Compound, Space group, System, Functional, Remark, Result
InAsS3, Pnma, carriers: electrons, "ML-HSE06 with spin-orbit coupling where it matters, over all directions", -, electron band mass 0.42 mₑ
ordered Ga0.75Al0.25N, Cm, N-site O (ON), ML-r2SCAN with HSE06 band edges, further charges may be stable, donor level (+/0) above E_v 3.67 eV
SrMg2As2, P-3m1, Mg on the As site (MgAs), ML-DD-RSH-CAM, further charges may be stable, acceptor level (0/-) above E_v 1.87 eV
amorphous Al35Ni27W21Mg17 alloy, -, -, ML-r²SCAN, a learned potential made the glass, formation energy -0.07 eV atom⁻¹
β-Ga2O3/β-Al0.25In0.5Ga1.25O3 on β-Ga2O3(001), -, -, an ML model of a dielectric-dependent hybrid+SOC, this method failed a lab check, valence band lineup (β-Ga2O3 measured from β-Al0.25In0.5Ga1.25O3) -0.19 eV
CsCaYTe3, P21/m, -, ML-r2SCAN+rVV10, -, estimated E_g 1.62 eV
Mg2ZrO4, I4/mmm, -, "ML-r2SCAN, quasi-harmonic to first order", -, r2SCAN-calculated average linear thermal expansivity at room temperature 9.3 ppm/K
TlCu4Se3, P4/mmm, -, ML-GGA-PBEsol, -, elastic shear modulus 16.6 GPa
2L-RbOH3I, -, -, ML-r2SCAN+rVV10, this method failed a lab check, work of separation 0.357 J m-2
Co7Ir7Pt15Rh8, P4/mbm, -, ML-r²SCAN, -, formation enthalpy -0.03 eV atom⁻¹
CaNi2Pd, R-3m, -, ML-r²SCAN, -, elastic shear modulus 48.4 GPa
BiRh2Ba3, Pc, (010) surface, ML-RPBE, -, RPBE adsorption energy of C 2.75 eV